Output of a DFT surrogate for materials that may not exist (not simulated directly).

ML-r²SCAN gives Sr2Nb3Ga3Fe19Ge22 (P-4m2) an imaginary part of the dielectric function at 633 nm of 22.1.